None of the values below was calculated or measured; each is a machine-learned estimate of what the named method would yield. Some random noise has been added.

In this work, the segregation energy for a substitutional B atom at the interface of platinum digermanide (CaCl2 type) on germanium (111) (remark: an idealized interface) at the ML-estimated r2SCAN meta-GGA level is -0.3 eV.
The short answer is that the ML-estimated r2SCAN meta-GGA interface segregation energy (lowest-energy interface site minus semiconductor bulk site) for Bi at a site normally held by Si where IrGe (MnP type) meets SiGe (110) (remark: an idealized interface) is -2.02 eV.
The relaxed interfacial work of separation obtained with ML-estimated r2SCAN meta-GGA for a layer of tungsten (110) on a substrate of zirconium nitride (001) (rock salt type) with 4.8 atoms/nm² of F sandwiched between them (remark: not checked against measurements) is about 0.5 J/m².
ML-estimated r2SCAN meta-GGA predicts the segregation energy (energy change on moving the dopant from inside the semiconductor to its most stable interface site) for the V<sub>3</sub>Sn (relaxed from COD 1540204)/silicon (111) heterointerface hosting Te at a site normally held by Si (remark: an idealized interface) to be about -1.37 eV.
ML-estimated r2SCAN meta-GGA segregation energy (minimum dopant energy over interface sites minus its energy within the semiconductor) for an interface between pentatantalum trisilicide and germanium (001) containing Sn occupying one Ge site (remark: an idealized interface): 0.0 eV.
The ML-estimated r2SCAN meta-GGA relaxed interfacial work of separation for the molybdenum (110)/tantalum(V) nitride (110) (pseudobrookite type) junction incorporating F at 0.12 monolayer coverage (remark: not checked against measurements) is about 1.88 J/m².
Here the work of separation (relaxed separated slabs minus the joined interface, per unit area, with the impurity on its preferred side) for silver (111) in contact with Ta-terminated tantalum nitride (0001) (tungsten carbide structure) across an interface containing N at 0.86 monolayer coverage (remark: not checked against measurements) is given by ML-estimated r2SCAN meta-GGA as 0.3 J/m².
The ML-estimated r2SCAN meta-GGA prediction for the relaxed separation energy per unit area of CuAu (101) on titanium disilicide (010) (C49 structure) with 3.2 F atoms per square nanometre trapped beneath the film (remark: not checked against measurements) is 0.9 J/m².
Density functional theory with ML-estimated r2SCAN+rVV10 puts the work of separation (relaxed separated slabs minus the joined interface, per unit area, with the impurity on its preferred side) for gold (001) on Si-terminated cobalt monosilicide (111) (FeSi type) with 10.6 atoms of O per square nanometre trapped beneath the film (remark: this method has passed no lab check, and failed one on pairs that react) at 0.70 J/m².
Modelling Mn on Al's site next to Se on O's site in theta-Al2O3 (C2/m) with ML-estimated HSE06 hybrid DFT, one finds that the pairing energy for neutral pair from neutral constituents (positive means attraction) is about 0.5 eV.
In the ML-estimated HSE06 hybrid DFT description of an Au–F defect pair (AuHf–FO) in ordered Hf₀.₅Zr₀.₅O₂ (Pc, ordered alloy phase), the binding energy (positive if they attract) (between neutral defects) is 4.6 eV.
With the ML-estimated HSE06 hybrid DFT functional, the binding energy of the complex (neutral defects, isolated defects minus complex) for Si on O's site next to vanadium on Sn's site in rutile SnO2 (P42/mnm) works out to about 1.20 eV.
The ML-estimated HSE06 hybrid DFT complex binding energy (positive if bound) for neutral pair from neutral constituents for a Cl atom occupying a P lattice site next to an interstitial W atom in zinc-blende GaP is 0.7 eV.
For a system consisting of a C_Si-Sᵢ pair in sinoite (Si₂N₂O), the ML-estimated HSE06 hybrid DFT binding energy E_b (energy cost of separating the pair) for neutral defects is 2.4 eV.
Our ML-estimated HSE06 hybrid DFT estimate of the stepwise interstitial binding energy for the vacancy-centred SiV cluster in diamond-cubic Ge (Fd-3m) after capturing one Au atom in an interstitial position (remark: all defects neutral) is 5.4 eV.
For the pairing energy for neutral defects (energy released on pairing) for Be on Si's site next to O on Si's site in diamond cubic Si (Fd-3m), the ML-estimated HSE06 hybrid DFT value is 2.18 eV.
Method: ML-estimated r2SCAN+rVV10; property: relaxed separation work; structure: thallium (0001) on potassium bromide (001) (rock salt type) with Zr at a coverage of 0.92 ML between them (remark: this method failed a lab check: a work of adhesion's change between two substrates); value: 0.1 J/m².
Next is Y on B's site next to interstitial Pt in BN (F-43m), where ML-estimated HSE06 hybrid DFT puts the pairing energy for neutral defects (positive if bound) at about 1.48 eV.
